Surrogate-model predictions

Formula  Functional  Remark  Ideal work of separation [J m⁻²]
iridium oxide (110)/trivanadium silicide (110)  ML-estimated r²SCAN+rVV10  -  5.3
rubidium calcium fluoride (100)/gallium antimonide (100)  ML-estimated r²SCAN+rVV10  -  0.6
thallium indium disulfide (0001)/cadmium germanium arsenide (101)  ML-estimated r²SCAN+rVV10  -  0.4
tetrapalladium sulfide (001)/Hf₂Ge (101)  ML-estimated r²SCAN+rVV10  -  4.7
Ir₂Si (001)/tantalum hemicarbide (011̄1)  ML-estimated r²SCAN+rVV10  -  4.1
hafnium silicate (101)/Bi₂OS₂ (001)  ML-estimated r²SCAN+rVV10  -  0.7
niobium iron antimonide (110)/cubic copper(I) iodide (100)  ML-estimated r²SCAN+rVV10  -  0.9
Im-3m Mo(110) on Ibam SiSe2(100)  ML-estimated r²SCAN+rVV10  this method failed a lab check: work of separation  2.4
barium orthostannate (001)/NbRuSb (110)  ML-estimated r²SCAN+rVV10  -  1.6
P63/mmc BN(0001) on P-3m1 HfSe2(0001)  ML-estimated r²SCAN+rVV10  -  0.3
CuAu(101) on Pd2Si(10−11) (Fe2P structure)  ML-estimated r²SCAN+rVV10  this method has passed no lab check, and failed one on pairs that react  2.4
Pnma NdRhO3(001) on P21/c Ba2Bi2O5(100)  ML-estimated r²SCAN+rVV10  -  1.3
PtSb (101̄0)/chrome carbide (001)  ML-estimated r²SCAN+rVV10  -  2.5
technetium (101̄0)/Pt₂Ge₃ (100)  ML-estimated r²SCAN+rVV10  -  3.5
aluminum (111)/Nb₂Se₃ (101̄)  ML-estimated r²SCAN+rVV10  -  0.7
P63/mmc Mg(10-10) on Im-3m Nb(111)  ML-estimated r²SCAN+rVV10  -  2.5
titanium trialuminide (001)/sodium chloride (100)  ML-estimated r²SCAN+rVV10  this method failed a lab check: work of separation  0.8
Ho₂O₂Se (011̄1)/strontium metatantalate (100)  ML-estimated r²SCAN+rVV10  -  1
AlInN₂ (100) [wurtzite (11-20)]/zinc aluminum selenide (100)  ML-estimated r²SCAN+rVV10  -  0.9
zirconium dihydride (112)/holmium monosulfide (100)  ML-estimated r²SCAN+rVV10  -  1.4
Pnma Ru2Si(100) on Pm-3n Nb3Sn(110)  ML-estimated r²SCAN+rVV10  -  5.9
Fm-3m Co(111) on F-43m CdTe(111)A  ML-estimated r²SCAN+rVV10  this method failed a lab check: work of separation  1.6
hexagonal cobalt (0001)/thallium (101̄1)  ML-estimated r²SCAN+rVV10  -  2
tetragonal zirconia (100)/magnesium sulfide (100)  ML-estimated r²SCAN+rVV10  -  0.7